largely disordered AuTi–amorphous Al₂O₃ interface by ML-r2SCAN meta-GGA (remark: a learned potential made the glass; this method failed a lab check) → effective work function of the metal on the dielectric 4.02 eV
PtAu on amorphous Al2O3 by ML-r2SCAN meta-GGA (remark: a learned potential made the glass; this method failed a lab check) → effective work function of the metal on the dielectric 5.21 eV
PtW on amorphous HfO2 by ML-r2SCAN meta-GGA (remark: a learned potential made the glass; this method failed a lab check) → effective work function of the metal on the dielectric 4.39 eV
crystalline ScZrN₂–amorphous SiO₂ interface by ML-r2SCAN meta-GGA (remark: a learned potential made the glass; this method failed a lab check) → effective work function of the metal on the dielectric 3.18 eV